{"compound": "Hf2Sc3Al5Ni3", "space_group": "P-62m", "method": "ML-r2SCAN", "plasma energy [eV]": 3.1}
{"compound": "amorphous In75Si10Sn8Zn7 oxide", "method": "ML-r2SCAN", "remark": "a learned potential made the glass", "ε(0)": 15}